| Formula | Functional | Remark | Formation energy relative to the pure elements [eV atom⁻¹] |
|---|---|---|---|
| a-(SnO2)0.795(P2O5)0.205 | ML-r²SCAN+rVV10 | a learned potential made the glass | -1.9 |
| a-In2O3–SnO2–ZnO (37.9 mol% In2O3, 33.1 mol% SnO2, 29 mol% ZnO) | ML-r²SCAN+rVV10 | a learned potential made the glass | -1.7 |
| a-Fe54Si11B35 (at.%) | ML-DFT-r2SCAN | a learned potential made the glass | 0.0 |
| amorphous Ge71Al29 oxide | ML-r²SCAN+rVV10 | a learned potential made the glass | -2.1 |